Formula	Space group	Theory	Remark	Result
Zn2V3O8	P63mc	ML-r²SCAN+U	-	Debye temperature from the mean phonon frequency 728 K
Ho10Ni2Ge5Ir3	Im-3m	ML-r2SCAN	4f moments left out	energy of the lowest non-ferromagnetic order relative to the ferromagnetic state 3 meV per magnetic atom
Mo2HfO6	P42/mnm	ML-r2SCAN	-	energy of the lowest non-ferromagnetic order relative to the ferromagnetic state 3 meV per magnetic atom
Ta6Se	C2/c	ML-r2SCAN	-	cV(298 K) 0.143 J g⁻¹ K⁻¹